Surrogate-model predictions for real and hypothetical materials

ML-r²SCAN gives VRu3P2 (Pmc21) an estimated Eg of 0.00 eV.